Machine-learning estimates, not calculations

3C-carborundum, vacancy-assisted diffusion of substitutional vanadium on Si sites, charge state -2; surrogate r2SCAN; migration barrier: 3.76 eV
zinc-blende GaAs, first-neighbour pair formed by the V_As defect and a single Lu atom replacing Ga; ML-predicted HSE06; binding energy of the neutral pair: 0.9 eV
wurtzite AlN (space group P63mc), C-on-N substitution with Ga at a site normally held by N as its nearest neighbour; surrogate HSE06 (remark: shallow levels aren't counted); location of ε(-2/-3) above the valence band edge: 5.05 eV
wurtzite GaN, one Be atom in an interstitial position adjacent to the As-on-Ga substitution; ML-HSE06; fixed-charge binding energy (q = +1): 1.14 eV
monoclinic HfO2 (space group P21/c), K on Hf's site next to Zr on Hf's site; ML-HSE06; binding energy (positive if they attract) (K_Hf(-3) + Zr_Hf(0) → K_Hf–Zr_Hf(-3)): 0.07 eV
α-quartz SiO2, germanium at a silicon site beside a calcium atom occupying a silicon site; ML-predicted HSE06 (remark: shallow levels aren't counted); transition level below conduction band (+2/+1): 7.66 eV
monoclinic ZrO2, nearest-neighbour pair of one B atom in place of a host Zr atom and Al occupying one Zr site; surrogate HSE06; binding energy (positive if they attract) (Al_Zr(-1) + B_Zr(-1) → Al_Zr–B_Zr(-2)): 0.33 eV
bixbyite In2O3, 1NN complex of the Sc_In substitutional defect with Cd on the In sublattice; estimated HSE06 (remark: shallow levels aren't counted); ε(+1/0) − E_V: 0.54 eV
diamond cubic Si (space group Fd-3m), nearest-neighbour configuration of an extra Co atom between lattice sites and the C_Si substitutional defect; ML-predicted HSE06; pair binding energy (C_Si(0) + Co_i(0) → C_Si–Co_i(0)): 0.08 eV